Estimates, from a fitted model

Columns: ML-estimated bulk modulus B [gigapascals]; ML-estimated enthalpy of formation [eV/atom]; ML-estimated coefficient of thermal conductivity [W/(cm K)]; ML-estimated Debye characteristic temperature [kelvins]
YSiPt₃ | 170 -1.1 0.107 260
Cs₂SeBr₆ | 14 -1.1 0.00498 130
DyFeB₅O₁₀ | 170 -2.8 0.0434 680
CeNb₆Se₄ | 120 -0.8 0.0288 290
BaTi(GeO₃)₃ | 100 -2.5 0.0205 440
Ga₀.₇Al₀.₃I | 15 -0.60 0.0104 140
Bi₆TeO₁₂ | 75 -1.2 0.0131 240
HfB4 | 250 -0.62 0.57 730
Al₁₂S | 75 -0.18 0.466 450
Ir₀.₉Ru₀.₁ | 340 0.00 1.07 410
CeGe3Ru | 100 -0.65 0.137 280
NiClF | 41 -1.6 0.051 300
LaFe₄Sn₁₂ | 80 -0.16 0.057 270
Rb3BeCl5 | 16 -2.2 0.0075 180
Ca₀.₆₀₆Sr₀.₄₀₄Sn₁.₀₁Fe₀.₀₁Si₀.₉₈O₅ | 120 -2.8 0.0252 490
HfO₁.₂₉Te₀.₇₁ | 73 -2.8 0.0454 260
Fe₅Pt₂ | 150 -0.13 0.239 280
Na₃LuF₆ | 47 -3.6 0.0291 360
P63/mmc Sc2SC | 130 -1.6 0.212 640
Tb4Te3O4 | 80 -2.9 0.051 250
Sr3In2(SnO4)3 | 150 -2.4 0.0368 430
NaZnP₂H₅O₉ | 42 -1.9 0.0117 420
HoP₄Fe | 120 -0.8 0.053 530
KCrSi₂P₂O₁₁ | 65 -2.7 0.0307 530
Fm3̄m Cu₂LiLu | 68 -0.16 0.54 230
EuZrF₇ | 40 -4.0 0.0230 300
Nb₄SnS₈ | 72 -1.1 0.0267 320
Y₅In₃ | 57 -0.54 0.0190 220
Sm₂Hf₂O₇ | 180 -3.8 0.0196 460
FeCoO₃ | 220 -1.5 0.111 580
MnIr₃O₆ | 230 -1.1 0.116 360
PrBi₂ | 56 -0.80 0.100 160